Machine-learning estimates, not calculations

1. γ′-Cu3Al(021) grown on trigonal Sc2C(01-11): ML-estimated r2SCAN+rVV10 interfacial work of separation 2.54 J/m2
2. cubic ScAl3(110) grown on orthorhombic Sb2Se3(101): ML-estimated r2SCAN+rVV10 (remark: this method failed a lab check: work of separation) interfacial work of separation 1.67 J/m2
3. CsCl-type TlCl(110) grown on rhombohedral KSmS2(10-14): ML-estimated r2SCAN+rVV10 interfacial work of separation 0.49 J/m2
4. B20 PdGa(111) grown on scheelite-type HfGeO4(112): ML-estimated r2SCAN+rVV10 (remark: this method failed a lab check: work of separation) interfacial work of separation 1.58 J/m2
5. AgMg(110)/Sc2Si2O7(110) interface: ML-estimated r2SCAN+rVV10 (remark: this method failed a lab check: a work of adhesion's change between two substrates) interfacial work of separation 0.94 J/m2
6. fcc Co(100) grown on monoclinic MgWO4(110): ML-estimated r2SCAN+rVV10 (remark: this method failed a lab check: work of separation) interfacial work of separation 1.01 J/m2
7. sillenite Bi12SiO20(110) grown on cubic MgTe2(110): ML-estimated r2SCAN+rVV10 interfacial work of separation 0.76 J/m2
8. β′-NbRu(111) grown on tetragonal Zr2Si(101): ML-estimated r2SCAN+rVV10 interfacial work of separation 4.28 J/m2
9. TiSi2(001) (Cmcm) grown on rhombohedral CdCl2(0001): ML-estimated r2SCAN+rVV10 (remark: this method failed a lab check: work of separation) interfacial work of separation 0.28 J/m2
10. Pm-3m VTc(100) on Pm-3n V3Sb(100): ML-estimated r2SCAN+rVV10 interfacial work of separation 5.1 J/m2
11. layered LiNbO2(0001) grown on tetragonal BaCu2O2(100): ML-estimated r2SCAN+rVV10 interfacial work of separation 1.36 J/m2
12. hexagonal CuS(0001) grown on trigonal MgAl2C2(0001): ML-estimated r2SCAN+rVV10 (remark: this method failed a lab check: work of separation) interfacial work of separation 1.35 J/m2